Approximate values from a learned model for possibly hypothetical materials (not calculations):

Calculations on C$_{18}$H$_{22}$Cl$_4$N$_{10}$O$_3$Tc$_2$ (C2/m) with ML-r2SCAN+rVV10 yield a splitting of the top two valence bands of 0.01 eV.
With ML-r²SCAN, we obtain for SrMg$_3$C$_4$O$_{12}$ (P1) a splitting of the top two valence bands of 0.12 eV.
Calculations on H3 Nd1 O10 Y4 (Pmn21) with ML-r²SCAN yield a splitting of the top two valence bands of 0.00 eV.
With ML-r2SCAN+rVV10, we obtain for Li$_3$Ba$_3$Rb$_3$Si$_2$Se$_{12}$ (Ama2) a splitting of the top two valence bands of 0.01 eV.
With ML-r²SCAN, we obtain for Mg$_2$Sr$_3$O$_5$ (Immm) a splitting of the top two valence bands of 0.16 eV.
With ML-r²SCAN, we obtain for LaSrNaSi$_2$O$_7$ (P$\bar{1}$) a splitting of the top two valence bands of 0.01 eV.
Calculations on RbVO$_9$Se$_2$ (P2$_1$2$_1$2$_1$) with ML-r²SCAN yield a splitting of the top two valence bands of 0.00 eV.
Calculations on C10H5ClF2Y2OS (P-1) with ML-r2SCAN+rVV10 yield a splitting of the top two valence bands of 0.07 eV.
With ML-r2SCAN+rVV10, we obtain for C7H8RbNO3 (P21/c, #14) a splitting of the top two valence bands of 0.00 eV.
With ML-r2SCAN+rVV10, we obtain for CdCs$_2$Te$_2$ (Ibam) a splitting of the top two valence bands of 0.00 eV.
Calculations on C$_5$H$_6$P$_3$KO$_7$ (P2$_1$/m) with ML-r2SCAN+rVV10 yield a splitting of the top two valence bands of 0.00 eV.
Calculations on Sc$_2$Sr$_3$TeO$_9$ (P6$_3$mc) with ML-r²SCAN yield a splitting of the top two valence bands of 0.01 eV.
With ML-r²SCAN, we obtain for CaGa2P2 (P21/c) a splitting of the top two valence bands of 0.04 eV.
With ML-r²SCAN, we obtain for In$_4$ZnCaO$_8$ (R3m) a splitting of the top two valence bands of 0.00 eV.
With ML-r²SCAN, we obtain for CrTiO$_8$Te (P1) a splitting of the top two valence bands of 0.03 eV.
With ML-r²SCAN, we obtain for SrSc$_2$O$_7$B$_2$ (R32) a splitting of the top two valence bands of 0.07 eV.
Calculations on NCl$_4$BaCl$_2$NP$_2$ (Cc) with ML-r2SCAN+rVV10 yield a splitting of the top two valence bands of 0.00 eV.
Calculations on BeK$_2$O$_2$ (P2$_1$/c) with ML-r²SCAN yield a splitting of the top two valence bands of 0.00 eV.
Calculations on GeC6N4H8F6 (Cmmm) with ML-r2SCAN+rVV10 yield a splitting of the top two valence bands of 0.25 eV.
Calculations on C$_{11}$H$_{10}$O$_5$ (P2$_1$) with ML-r2SCAN+rVV10 yield a splitting of the top two valence bands of 0.00 eV.
Calculations on Rb2TlAs (P21/m) with ML-r2SCAN+rVV10 yield a splitting of the top two valence bands of 0.02 eV.
With ML-r²SCAN, we obtain for Ca2LuNbO6 (C2/m) a splitting of the top two valence bands of 0.09 eV.
With ML-r2SCAN+rVV10, we obtain for Rb2ZnI4 (P-6c2) a splitting of the top two valence bands of 0.00 eV.
Calculations on Sb2S3 (R-3m) with ML-r2SCAN+rVV10 yield a splitting of the top two valence bands of 1.24 eV.
With ML-r2SCAN+rVV10, we obtain for LaSnRbCl$_6$ (P$\bar{3}$1c) a splitting of the top two valence bands of 0.00 eV.
Calculations on ZrAg$_2$K$_2$O$_4$ (C222) with ML-r2SCAN+rVV10 yield a splitting of the top two valence bands of 0.39 eV.
Calculations on K5AuBi2 (R-3m) with ML-r2SCAN+rVV10 yield a splitting of the top two valence bands of 0.00 eV.
With ML-r2SCAN+rVV10, we obtain for In$_2$ScKBr$_6$ (Pbcn) a splitting of the top two valence bands of 0.00 eV.
Calculations on SrBaSb$_2$F$_{14}$ (P$\bar{4}$) with ML-r²SCAN yield a splitting of the top two valence bands of 0.00 eV.
Calculations on Sr$_3$Y$_2$S$_6$O$_{18}$ (R$\bar{3}$c) with ML-r²SCAN yield a splitting of the top two valence bands of 0.00 eV.
With ML-r2SCAN+rVV10, we obtain for XeF$_4$ (xenon(IV) fluoride) (P2$_1$/c) a splitting of the top two valence bands of 0.00 eV.
Calculations on Mg$_3$V$_2$O$_8$ (magnesium orthovanadate) (Cmce) with ML-r²SCAN yield a splitting of the top two valence bands of 0.00 eV.